Estimated by a model fitted to DFT

Formula; Symmetry; Case; Functional; Remark; Result
ZrO2; P21/c; interstitial Sb atoms in the +3 charge state, monoclinic; ML-estimated r2SCAN; -; migration barrier 2.51 eV
zinc-blende ZnSe; -; C in place of one Zn atom beside Be replacing a Zn atom; ML-estimated HSE06; -; binding energy (attraction positive) for Be_Zn(0) + C_Zn(+2) → Be_Zn–C_Zn(+2) 0.19 eV
diamond-cubic Ge; Fd-3m; extra N atom between lattice sites in the first coordination shell of the Pt-on-Ge substitution; surrogate HSE06; -; binding energy with the Fermi level at mid-gap 1.25 eV
zinc-blende InP; -; nearest-neighbor pair of gallium replacing a phosphorus atom and cadmium at an indium site; ML-estimated HSE06; shallow levels aren't counted; ε(+3/+1) above the valence band maximum 0.41 eV